Surrogate-model predictions

crystal  theory  remark  W<sub>sep</sub> [J m⁻²]
Zr<sub>9</sub>S<sub>2</sub> (101) (I4<sub>1</sub>/amd) deposited on TiAl<sub>3</sub> (112) (I4/mmm)  surrogate r²SCAN+rVV10  -  2.9
TaMoN (001) (P4/nmm) deposited on V (100) (Im-3m)  surrogate r²SCAN+rVV10  -  4.44
Ni(001) on Ti-ended Ti2SnC(0001) (211 MAX structure)  surrogate r²SCAN+rVV10  this method has passed no lab check, and failed one on pairs that react  5.25
Ho (0001) (P6<sub>3</sub>/mmc) deposited on Cr<sub>2</sub>O<sub>3</sub> (0001) (R-3c)  surrogate r²SCAN+rVV10  this method failed a lab check: work of separation  3.36
MnGa (001) (P4/mmm) deposited on YCu<sub>5</sub> (10-10) (P6/mmm)  surrogate r²SCAN+rVV10  -  3.09
V<sub>3</sub>Si (100) (Pm-3n) deposited on TiH<sub>2</sub> (112) (I4/mmm)  surrogate r²SCAN+rVV10  -  3.97
Ag (001) on top of Ga-terminated Ti<sub>2</sub>GaC (0001)  surrogate r²SCAN+rVV10  this method has passed no lab check, and failed one on pairs that react  2.14
InF<sub>3</sub> (0001) (R-3c) deposited on TlAgTe (001) (Pnma)  surrogate r²SCAN+rVV10  -  0.48
Fm-3m Al(110) on P42/nmc HfO2(101)  surrogate r²SCAN+rVV10  this method failed a lab check: work of separation  1.11
P-3m1 La2O2Se(0001) on P63/mmc LaSeF(0001)  surrogate r²SCAN+rVV10  -  1.1
P63/mmc Co(0001) on Pa-3 PdAs2(110)  surrogate r²SCAN+rVV10  -  2.45
NbAu<sub>2</sub> (11-20) (P6/mmm) deposited on ThP (100) (Fm-3m)  surrogate r²SCAN+rVV10  -  2.57
Cu<sub>3</sub>Al (021) (Pmmn) deposited on Ca<sub>3</sub>VN<sub>3</sub> (010) (Cmcm)  surrogate r²SCAN+rVV10  this method failed a lab check: work of separation  1.44
SrGa<sub>4</sub> (112) (I4/mmm) deposited on BaF<sub>2</sub> (110) (Fm-3m)  surrogate r²SCAN+rVV10  this method failed a lab check: work of separation  0.62
Zr (10-10) (P6<sub>3</sub>/mmc) deposited on InPS<sub>4</sub> (100) (I-4)  surrogate r²SCAN+rVV10  this method failed a lab check: work of separation  3.12
P63/mmc Ru(0001) on P4/nmm LaCuOS(102)  surrogate r²SCAN+rVV10  this method failed a lab check: work of separation  1.68